Neural-network predictions for real and hypothetical materials.

Formula & Theory & Remark & Electron Schottky barrier [eV] \\
\hline
scandium diboride on top of aluminum nitride (10-10) & ML-r2SCAN with HSE06 band edges & this method failed a lab check & 2.56 \\
PdGa on top of β-Ga2O3(001) & ML-r2SCAN with HSE06 band edges & this method failed a lab check & 1.06 \\
palladium monosilicide on top of 6H-SiC(000-1) & ML-r2SCAN with HSE06 band edges & this method failed a lab check & 1.49 \\
VNi3 on top of In2AsP(001) & ML-r2SCAN with HSE06 band edges & this method failed a lab check & 0.02 \\
AuCu on top of 6H-SiC(000-1) & ML-r2SCAN with HSE06 band edges & this method failed a lab check & 1.09 \\
ScCo on top of indium phosphide (100) & ML-r2SCAN with HSE06 band edges & this method failed a lab check & 0.12 \\
Ni3Sb on ZnO(0001) & ML-r2SCAN with HSE06 band edges & this method failed a lab check & -0.19 \\
CaAl2 on top of 4H-SiC(0001) & ML-r2SCAN with HSE06 band edges & this method failed a lab check & 1.18 \\
dimolybdenum nitride on top of diamond(110) & ML-r2SCAN with HSE06 band edges & this method failed a lab check & 4.36 \\
NbRh3 on top of zinc selenide (001) & ML-r2SCAN with HSE06 band edges & this method failed a lab check & 1.26 \\
Yb3Ge5 on top of 3C-SiC(110) & ML-r2SCAN with HSE06 band edges & this method failed a lab check & 0.60 \\
ErPt2 on top of β-Ga2O3(100) & ML-r2SCAN with HSE06 band edges & this method failed a lab check; 4f levels left out & 0.24 \\
PtSb on top of silicon(110) & ML-r2SCAN with HSE06 band edges & this method failed a lab check & 0.72 \\
pentatungsten trisilicide on top of aluminum antimonide (001) & ML-r2SCAN with HSE06 band edges & this method failed a lab check & 0.96 \\
purple plague on top of c-BN(110) & ML-r2SCAN with HSE06 band edges & this method failed a lab check & 2.49 \\
Nb3Pb on top of 4H-SiC(0001) & ML-r2SCAN with HSE06 band edges & this method failed a lab check & 0.95 \\